Surrogate-model predictions

{"formula": "monoclinic HfO2", "sg": "P21/c", "case": "C on Hf's site next to interstitial Fe", "xc": "ML-estimated HSE", "binding energy of the complex for (C_Hf–Fe_i)^{•••} formed from C_Hf^{×} + Fe_i^{•••} (> 0 is attractive) [eV]": 1.96}
{"formula": "4H-SiC", "case": "Mg_Si-Zn_C associate", "xc": "ML-HSE", "binding energy of the complex for neutral defects (> 0 is attractive) [eV]": 2.33}